Surrogate-model predictions

ML-r2SCAN+rVV10 predicts that Hf$_2$N$_2$S(0001) covered by rhombohedral LaAlO$_3$(11$\bar{2}$0) has a work of separation of 1.44 J/m². ML-r2SCAN+rVV10 gives Ta$_5$B$_6$(111) covered by Cu(100) a work of separation of 3.67 J/m². ML-r2SCAN+rVV10 predicts that Pm-3m Ba3SnO(100) on Im-3m Ir3Ge7(100) has a work of separation of 1.93 J/m². ML-r2SCAN+rVV10 predicts that Pm-3m AuZn(110) on C2/m In2Ge2O7(010) (remark: this method failed a lab check: work of separation) has a work of separation of 1.87 J/m². ML-r2SCAN+rVV10 predicts that BeF$_2$(10$\bar{1}$0) covered by CuGaSe$_2$(101) has a work of separation of 0.4 J/m². ML-r2SCAN+rVV10 predicts that InTe(111) covered by Sb$_2$Te(0001) has a work of separation of 0.75 J/m². ML-r2SCAN+rVV10 gives the tugarinovite-structured MoO$_2$($\bar{1}$01)–Au(001) interface (remark: this method has passed no lab check, and failed one on pairs that react) a work of separation of 0.63 J/m². ML-r2SCAN+rVV10 gives P63/mmc Ru(10-11) on Pnma IrGe(001) a work of separation of 3.93 J/m². ML-r2SCAN+rVV10 gives HgIn(10$\bar{1}$4) covered by YPt$_2$(100) a work of separation of 2.35 J/m². ML-r2SCAN+rVV10 predicts that Fm-3m LaH2(111) on F-43m AlP(110) (remark: this method failed a lab check: work of separation) has a work of separation of 1.34 J/m². ML-r2SCAN+rVV10 predicts that tetragonal PbTiO$_3$(100) covered by perovskite CaSnO$_3$(001) has a work of separation of 1.91 J/m². ML-r2SCAN+rVV10 predicts that K$_2$O(111) covered by TaO$_2$(100) (remark: this method failed a lab check: work of separation) has a work of separation of 0.48 J/m². ML-r2SCAN+rVV10 predicts that SrTiO$_3$(110) covered by cubic NbN(100) (remark: this method failed a lab check: work of separation) has a work of separation of 1.28 J/m². ML-r2SCAN+rVV10 predicts that P4/mmm SrNb4O6(001) on P4/mmm CuAu(001) has a work of separation of 1.75 J/m². ML-r2SCAN+rVV10 predicts that R3c Ag3AsSe3(11-20) on P63/mmc WSe2(0001) has a work of separation of 0.3 J/m². ML-r2SCAN+rVV10 gives WN(0001) covered by NiGe(011) a work of separation of 3.82 J/m².